Q: What does ML-HSE06 + SOC give for the In$_{0.8125}$Al$_{0.1875}$As/In$_{0.5}$Al$_{0.4375}$Ga$_{0.0625}$As$_{0.5}$Sb$_{0.5}$ heterojunction on InAs(110) (remark: this method failed a lab check)?
A: The conduction band offset of In$_{0.5}$Al$_{0.4375}$Ga$_{0.0625}$As$_{0.5}$Sb$_{0.5}$ with respect to In$_{0.8125}$Al$_{0.1875}$As is 0.65 eV.

Task: estimate the ML-r2SCAN result for Na$_6$CoS$_4$ (#186).
Answer: static ε$_r$ 7.9

Q: What does ML-r2SCAN give for CaSbF$_5$ (#15)?
A: The conduction-band effective mass is 1.26 m_0.

Task: estimate the ML-r²SCAN+U+rVV10 result for TlMnBr3 (P3m1).
Answer: formation enthalpy -1.10 eV/atom

Task: estimate the ML-r²SCAN+rVV10 result for KAuSe (Cmcm).
Answer: hole effective mass m$_p$* 0.84 m_0

Task: estimate the ML model of a learned potential result for amorphous 50Al$_2$O$_3$–35.2Sc$_2$O$_3$–14.8SiO$_2$ (mol%).
Answer: density 3.24 g cm⁻³

Task: estimate the ML-r²SCAN+rVV10 with HSE06 band edges result for the orthorhombic P(010)/hexagonal GaS(0001) heterointerface.
Answer: valence band offset of P with respect to GaS 1.53 eV

Q: What does ML-r²SCAN+rVV10 with HSE06 band edges give for hexagonal Sc$_5$Ge$_3$(10$\bar{1}$1)/monoclinic SrBi$_2$O$_4$(100) (remark: this method failed a lab check)?
A: The n-type barrier height is 0.28 eV.

Q: What does ML-r2SCAN give for the (010) surface of Zr2Pd9In (P21/m)?
A: The workfunction is 4.51 eV.

Task: estimate the ML-HSE06 result for the (10-11) surface of BeB9N (R-3m) (from the bulk band edges).
Answer: ionization potential (IP) 5.65 eV

Q: What does ML-r²SCAN with HSE06's shift give for amorphous Sb$_{23}$Al$_{18}$In$_{21}$Se$_{38}$ (remark: a learned potential made the glass; this method failed a lab check)?
A: The predicted Tauc gap is 0.82 eV.

Q: What does ML-PBEsol + SOC give for PmZr$_6$PoIr$_6$F$_3$ (#187)?
A: The ρ(300 K) is 75 μΩ cm.

Task: estimate the ML-r2SCAN result for Ba$_2$HgF$_6$ (#14).
Answer: ε$_{inf}$ 2.50

Task: estimate the ML-RPBE result for Li$_5$IrNi$_4$In$_6$(331) surface (#216).
Answer: E$_{ads}$ of OH (RPBE) -0.89 eV

Q: What does ML-r2SCAN give for Rb$_3$GaF$_6$(010) surface (#14) (from the bulk band edges)?
A: The ionization potential (IP) is 8.00 eV.

Q: What does ML-r2SCAN give for Y$_4$Mg$_3$In(10$\bar{1}$4) surface (#166)?
A: The surface energy per unit area is 1.13 J/m².

Q: What does ML-HSE06 on a learned potential's paths give for Sc interstitial migration in Ba$_2$ScVSbSe$_7$ (#4) (ion charge: 3, path: the easiest)?
A: The migration barrier is 0.98 eV.

Task: estimate the ML-r²SCAN with HSE06 band edges result for V on Si's site in SiO2 (C2/c) (remark: further charges may be stable).
Answer: charge-state transition level (0/-) referenced to the VBM 5.24 eV

Task: estimate the ML model of a dielectric-dependent hybrid + SOC result for the AgNbO$_3$/SrHf$_{0.25}$Sn$_{0.75}$O$_3$ heterojunction on LaSc$_{0.75}$In$_{0.25}$O$_3$(001) (remark: this method failed a lab check).
Answer: conduction band offset of SrHf$_{0.25}$Sn$_{0.75}$O$_3$ with respect to AgNbO$_3$ 1.75 eV

Q: What does ML-r²SCAN+rVV10 give for a V(110) coating on Sr-terminated SrSnO$_3$(010) (orthorhombic perovskite structure) (remark: this method failed a lab check)?
A: The separation work is 1.65 J/m².

Task: estimate the ML-r²SCAN+rVV10 with HSE06 band edges result for a Sb(0001) coating on La$_2$SiO$_5$($\bar{1}$01) (X1 oxyorthosilicate structure).
Answer: n-type barrier height 3.51 eV

Q: What does ML-r2SCAN give for CsRbAlSi (#198) (T = 300 K)?
A: The lattice thermal conductivity without isotope scattering is 0.50 W/m-K.

Task: estimate the ML-r2SCAN result for a dilute solid solution of strontium in face-centered cubic Al.
Answer: impurity solution energy relative to its pure element 1.71 eV

Q: What does ML-r²SCAN+rVV10 give for P42/mnm CoGa3(001) on F-43m AlAs(110) (remark: this method failed a lab check)?
A: The ideal work of separation (W$_{sep}$) is 1.49 J/m².